Estimated by a model fitted to DFT

Task: estimate the estimated r²SCAN+rVV10 result for Pd (100) (Fm-3m) covered by HfN (100) (Fm-3m).
Answer: work of separation 4.1 J m-2

Task: estimate the estimated r²SCAN+rVV10 result for K<sub>3</sub>AuO (100) (Pm-3m) covered by Si (100) (Fd-3m).
Answer: work of separation 1.3 J m-2

Q: What does estimated r²SCAN+rVV10 give for Fm-3m HfB12(110) on R3m GeTe(11-20) (remark: this method failed a lab check: work of separation)?
A: The work of separation is 1.7 J m-2.

Task: estimate the estimated r²SCAN+rVV10 result for V<sub>3</sub>B<sub>2</sub> (110) (P4/mbm) covered by Au (110) (Fm-3m).
Answer: work of separation 4.3 J m-2